{"formula": "Hf2WCr3", "sg": "R-3m, rhombohedral", "xc": "ML-DFT-r2SCAN", "shear modulus [GPa]": 76}
{"formula": "Tl3ZnFe2F9", "sg": "P-3m1", "xc": "ML-r2SCAN+U", "energy of formation [eV/atom]": -2.32}
{"formula": "Ni(111) on OsB2(110) (ruthenium diboride structure)", "xc": "ML-r2SCAN+rVV10", "remark": "this method failed a lab check", "work of separation [J/m²]": 4.34}
{"formula": "junction between La0.5Bi0.5AlO3 and NaSbO3, pseudomorphic on Ca0.5Pb0.5Zr0.5Ge0.5O3(001)", "xc": "an ML model of a dielectric-dependent hybrid + spin-orbit coupling", "remark": "this method failed a lab check", "electron barrier from the first layer into the second [eV]": -2.00}